# Estimates from a network trained on simulations for real and hypothetical materials (not first-principles results)

1. BHf$_{3}$N$_{5}$ in P2$_{1}$/c, No. 14: ML-r2SCAN+rVV10 electron band mass 0.89 m_0
2. BaCuO$_{4}$Pt in Cm, No. 8: ML-r2SCAN meta-GGA electron band mass 5.6 m_0
3. Sb2OF8 in P2/c: ML-r2SCAN+rVV10 electron band mass 0.74 m_0
4. AsS$_{6}$Sb$_{3}$ in Pmn2$_{1}$, No. 31: ML-r2SCAN+rVV10 electron band mass 0.43 m_0